Machine-learning estimates, not calculations

Crystal, Theory, Remark, Work of separation [J m-2]
chalcopyrite CuInTe2(001)/tetragonal Cs2HgO2(001) junction, ML-predicted r2SCAN+rVV10, -, 0.37
hexagonal Cr2AlC(10-10)/hexagonal PtSn(10-11) junction, ML-predicted r2SCAN+rVV10, -, 2.16
Sc(0001) on TiAl-ended Ti3AlN(001) (antiperovskite structure), ML-predicted r2SCAN+rVV10, "this method has passed no lab check, and failed one on pairs that react", 3.03
P63/mmc Re(0001) on R3m InSe(0001), ML-predicted r2SCAN+rVV10, this method failed a lab check: work of separation, 1.01
cubic CsF(100)/rutile CoF2(100) junction, ML-predicted r2SCAN+rVV10, -, 0.33
CaCu5-type YCo5(0001)/bcc Mo(111) junction, ML-predicted r2SCAN+rVV10, -, 4.61
Fm-3m SrO(100) on I4/mmm SnF4(001), ML-predicted r2SCAN+rVV10, -, 0.43
β-Mo2N(101)/hexagonal Mg(10-10) junction, ML-predicted r2SCAN+rVV10, -, 2.96
cubic YPt3(110)/orthorhombic InGaN2(100) [wurtzite (11-20)] junction, ML-predicted r2SCAN+rVV10, this method failed a lab check: work of separation, 2.54
hexagonal Ti2GaC(0001)/hexagonal SrP(10-10) junction, ML-predicted r2SCAN+rVV10, this method failed a lab check: work of separation, 2.57
R-3m Sr2NBr(0001) on P42/mmc PtS(100), ML-predicted r2SCAN+rVV10, -, 0.48
half-Heusler LiAlGe(110)/orthorhombic AlO2H(100) junction, ML-predicted r2SCAN+rVV10, -, 0.82
cubic Ca(100)/hexagonal LaGa2(10-11) junction, ML-predicted r2SCAN+rVV10, -, 1.55
hexagonal Hf2S(0001)/hexagonal AlB2(10-12) junction, ML-predicted r2SCAN+rVV10, -, 3.99
tetragonal Ni3P(100)/cubic CsF(100) junction, ML-predicted r2SCAN+rVV10, this method failed a lab check: work of separation, 0.62
cubic Si(100)/orthorhombic YCuS2(101) junction, ML-predicted r2SCAN+rVV10, -, 1.49